Machine-learning estimates, not calculations

## P-6m2 WC(10-10) on Pm-3m YMg(100)
ML-predicted r2SCAN+rVV10 results
interface separation energy: 3.9 J m⁻²

## Sr (111)/rutile-type MgF2 (101) interface
ML-predicted r2SCAN+rVV10 results
remark: this method failed a lab check: a work of adhesion's change between two substrates
work of interfacial separation per unit area: 0.5 J m⁻²

## Nb3Ge (100) [Pm-3n] on top of ThN (100) [Fm-3m]
ML-predicted r2SCAN+rVV10 results
interface separation energy: 3 J m⁻²

## Im-3m Cs(110) on Fm-3m YH2(110)
ML-predicted r2SCAN+rVV10 results
interface separation energy: 0.5 J m⁻²

## Pm-3m AuZn(110) on P6/mmm YSi2(10-11)
ML-predicted r2SCAN+rVV10 results
interface separation energy: 1.9 J m⁻²

## Pt2Ge (10-10) [P-62m] on top of Ti9Se2 (010) [Pbam]
ML-predicted r2SCAN+rVV10 results
interface separation energy: 3.2 J m⁻²

## Pd4S (001) [P-42_1c] on top of TaN (10-11) [P-62m]
ML-predicted r2SCAN+rVV10 results
interface separation energy: 3.5 J m⁻²

## WSi2 (001) [I4/mmm] on top of Mn3Ga (001) [I4/mmm]
ML-predicted r2SCAN+rVV10 results
interface separation energy: 3.5 J m⁻²

## LiCoO2 (0001) [R-3m] on top of NaI (100) [Fm-3m]
ML-predicted r2SCAN+rVV10 results
interface separation energy: 0.3 J m⁻²

## Cd (0001)/spinel-type MgAl2O4 (001) interface
ML-predicted r2SCAN+rVV10 results
remark: this method failed a lab check: a work of adhesion's change between two substrates
work of interfacial separation per unit area: 0.4 J m⁻²

## TaB2 (0001) [P6/mmm] on top of Bi2Te3 (0001) [R-3m]
ML-predicted r2SCAN+rVV10 results
remark: this method failed a lab check: work of separation
interface separation energy: 2 J m⁻²

## Pd3S (001) [Cmcm] on top of CuGaS2 (110) [I-42d]
ML-predicted r2SCAN+rVV10 results
remark: this method failed a lab check: work of separation
interface separation energy: 1.4 J m⁻²